Surrogate-model predictions

SiGe, ordered as zinc blende (the real alloy is random), substitutional Ga on the Si sublattice paired with N on the Si site by surrogate HSE06 → binding energy of the pair in charge state -2 -0.1 eV
alpha-Al2O3, Si atom occupying an Al site next to interstitial Li by ML-estimated HSE06 → binding energy for all-neutral constituents 3.1 eV
crystalline InGaZnO4, with Ga and Zn ordered in rows, complex of iron substituting for gallium and zinc at a gallium site by surrogate HSE06 → binding energy evaluated at mid-gap 0.07 eV
hexagonal BN, Nb on B's site next to interstitial O by estimated HSE06 → binding energy (positive if they attract) (Nb_B(+1) + O_i(0) → Nb_B–O_i(+1)) 2.43 eV
monoclinic HfO2, first-neighbour pair formed by one Nb atom in place of a host Hf atom and Ti on the Hf sublattice by ML-HSE06 → pair binding energy (Nb_Hf(+1) + Ti_Hf(0) → Nb_Hf–Ti_Hf(+1)) 0.08 eV
CuAu-I ordered InGaAs2 (P-4m2), V_Ga-V_Ga pair, an ordered alloy by ML-predicted HSE06 → charge-neutral pair binding energy 0.79 eV
Hf0.5Zr0.5O2 in hafnia's polar orthorhombic form, with Hf and Zr in alternate (001) planes, Ge on Hf's site next to Sr on Hf's site by surrogate HSE06 → fixed-charge binding energy for Ge_Hf(0) + Sr_Hf(-2) → Ge_Hf–Sr_Hf(-2) 0.48 eV
beta-SiC, 1NN complex of Ge at a site normally held by Si with the P-on-Si substitution by ML-HSE06 → binding energy with the Fermi level at the conduction band's bottom -0.01 eV
wurtzite ZnO, F_O-Fe_i complex by ML-HSE06 → Fermi-level-dependent binding energy at mid-gap -0.58 eV
m-ZrO2, extra H atom between lattice sites directly beside Na occupying one Zr site by estimated HSE06 → binding energy in the neutral charge state 5.61 eV
alpha-quartz SiO2, B on Si's site next to Re on Si's site by ML-HSE06 → binding energy (positive if they attract) (B_Si(0) + Re_Si(+1) → B_Si–Re_Si(+1)) 1.97 eV
silicon, arsenic in place of one silicon atom paired with an O_Si substitution by estimated HSE06 → charge-conserving binding energy for As_Si(+1) + O_Si(-1) + e⁻ → As_Si–O_Si(-1) 1.76 eV
hafnon, HfSiO4, complex of beryllium on the hafnium site and yttrium substituting for silicon by estimated HSE06 → binding energy (positive if they attract) (Fermi level at the conduction band's bottom) 0.13 eV
cubic AlAs, Be in place of one Al atom next to an Al interstitial by estimated HSE06 → binding energy for all-neutral constituents 2.99 eV
zinc-blende GaAs, Cd on Ga's site next to Sb on Ga's site by ML-HSE06 → binding energy when E_F lies at the conduction band's bottom 0.54 eV
rutile TiO2 (P42/mnm), Te substituting for O and the P_O substitutional defect on neighbouring sites by surrogate HSE06 → binding energy (attraction positive) for P_O(+5) + Te_O(0) → P_O–Te_O(+5) 0.56 eV